ML-r2SCAN+rVV10 gives triclinic Cd3Mn2Sn2 in P-1 a compression modulus of 61 GPa.

ML-r2SCAN+D4 gives monoclinic Ca6Po2Te in P2_1/c a compression modulus of 25 GPa.

ML-DFT-r2SCAN predicts that orthorhombic La2Si2Sn in Cmmm has a compression modulus of 67 GPa.

ML-DFT-r2SCAN gives tetragonal BHfTaZr4 in I4/mmm a compression modulus of 117 GPa.

ML-r2SCAN+rVV10 gives monoclinic IrNbO7Ta in P2_1/c a compression modulus of 196 GPa.

ML-DFT-r2SCAN gives rhombohedral Ag4AlSc3 in R-3m a compression modulus of 94 GPa.

ML-r2SCAN+U gives triclinic Cl6MoSr in P-1 a compression modulus of 14 GPa.

ML-DFT-r2SCAN predicts that hexagonal In3Ni12V in P-6m2 has a compression modulus of 183 GPa.

ML-DFT-r2SCAN predicts that tetragonal B4C4CaSr in P4/mbm has a compression modulus of 140 GPa.

ML-DFT-r2SCAN predicts that tetragonal HfNb2Pd5Pt4 in I4/mmm has a compression modulus of 227 GPa.

ML-r2SCAN+rVV10 gives rhombohedral PdS6Zr3 in R-3 a compression modulus of 63 GPa.

ML-r2SCAN+rVV10 predicts that ZnMoO4 in P21/c has a compression modulus of 49 GPa.

ML-DFT-r2SCAN gives hexagonal Al8Cr4Er in P-6m2 a compression modulus of 94 GPa.

ML-DFT-r2SCAN predicts that ScIrPtBi in Pmmm has a compression modulus of 148 GPa.

ML-r2SCAN+rVV10 predicts that triclinic C6H7N3OS in P-1 has a compression modulus of 14 GPa.

ML-DFT-r2SCAN gives Hf7Sn7GeSb8 in P4/nmm a compression modulus of 94 GPa.

ML-r2SCAN+rVV10 gives Ba5LaTe6 in C2/m a compression modulus of 36 GPa.

ML-DFT-r2SCAN predicts that Y3Rh7Pt2 in Fm-3m has a compression modulus of 185 GPa.

ML-DFT-r2SCAN gives monoclinic Ba5Hf12N18 in Pc a compression modulus of 157 GPa.

ML-DFT-r2SCAN gives BaLaCu4 in Immm a compression modulus of 53 GPa.

ML-r2SCAN+rVV10 predicts that rhombohedral FeO6Sr3 in R-3m has a compression modulus of 101 GPa.

ML-r2SCAN+U gives cubic Cu9O20Sc9 in P2_13 a compression modulus of 143 GPa.

ML-DFT-r2SCAN gives tetragonal AlBi3Ge16Rh9Ru3 in P4/mmm a compression modulus of 137 GPa.

ML-DFT-r2SCAN predicts that V3Ni4Ca2 in P-3m1 has a compression modulus of 87 GPa.

ML-DFT-r2SCAN predicts that cubic FeOs2Sc in Fm-3m has a compression modulus of 222 GPa.

ML-r2SCAN+rVV10 gives monoclinic CrO4S2W2 in Pc a compression modulus of 88 GPa.

ML-r2SCAN+U predicts that rhombohedral Ba2O8TiTl2V in R-3m has a compression modulus of 84 GPa.

ML-DFT-PBEsol predicts that hexagonal GaIrTh in P-62m has a compression modulus of 147 GPa.

ML-DFT-r2SCAN predicts that orthorhombic CaCo3Pt4 in Cmmm has a compression modulus of 165 GPa.

ML-DFT-r2SCAN gives hexagonal Au15Hf6Li4Pd6Pt9 in P6_3/mmc a compression modulus of 164 GPa.

ML-DFT-r2SCAN predicts that tetragonal MgPd6Ti in P4/mmm has a compression modulus of 169 GPa.

ML-r2SCAN+rVV10 predicts that tetragonal Ca4F12O4TeZn3 in P-4m2 has a compression modulus of 106 GPa.